Rough figures, taken from calculations and perturbed at random

According to approximate hybrid DFT (HSE06), N on B's site next to O on N's site in h-BN (space group P63/mmc) (remark: some electrons of N_B–O_N(-2) may be the host's own; the host may rearrange around N_B(-1)) has a complex binding energy for (N<sub>B</sub>-O<sub>N</sub>)[2−] formed from N<sub>B</sub>[−] + O<sub>N</sub>[−] (energy cost of separating the pair) of 5 eV.